ML-PBEsol gives Fe6Ga2Al(010) surface (space group C2/m, monoclinic) a WF of 4.75 eV.

ML-r2SCAN predicts that La2RuCu3(11-20) surface (space group R-3m, rhombohedral) has a WF of 3.01 eV.

ML-PBEsol predicts that the (101) surface of Pd2SnBi (space group Pmmn) has a WF of 4.46 eV.

ML-r2SCAN gives ScN(100) surface (space group Fm-3m, cubic) a WF of 3.45 eV.

ML-r2SCAN gives CaCu3Te3S3(010) surface (space group C2221, orthorhombic) a WF of 5.10 eV.

ML-r2SCAN predicts that ThTcGaH2(112) surface (space group Cmcm, orthorhombic) has a WF of 3.77 eV.

ML-r2SCAN predicts that V2Te(100) surface (space group C2/m, monoclinic) has a WF of 4.18 eV.

ML-r2SCAN predicts that the (10-10) surface of URhIn (space group P-62m) has a WF of 3.58 eV.